Within ML-r2SCAN, monoclinic Ca$_8$CuGa$_2$ (C2/m, monoclinic) is found to have a L* of 79.9.

SrMgSn2F12 (P-1) was studied in ML-r2SCAN, where its vibrational free energy at 200 K equals 37.8 meV per atom.

Within ML-r2SCAN+rVV10 with HSE06 band edges, the orthorhombic SrZnO$_2$ (100)/rhombohedral Bi$_2$Te$_2$Se (0001) interface is found to have an electron barrier from the substrate into the film of 3.42 eV.

Within ML-r2SCAN, triclinic Li$_2$CuAsF$_6$ (P-1, triclinic) is found to have a fractional change in magnetic moment per fractional change in volume of 0.02.

trigonal Sr$_3$Cu$_2$PuO$_9$ (P-3m1, trigonal) was studied in ML-r2SCAN+U, where its spin polarization P at the Fermi energy equals 79 %.

rhombohedral GeRuF$_6$ (R-3, rhombohedral) was studied in ML-r2SCAN + SOC, where its spin splitting of the valence band equals 0.00 meV.

Within ML-r2SCAN + SOC, orthorhombic Rb$_3$CaAs$_2$ (Immm, orthorhombic) is found to have a VB spin-splitting coefficient α of 0.0000 eV Å.

tetragonal Mg$_3$MnPdPt$_{14}$ (I4/mmm, tetragonal) was studied in ML-r2SCAN, where its volume magnetization μ$_{0M}$ equals 0.055 T.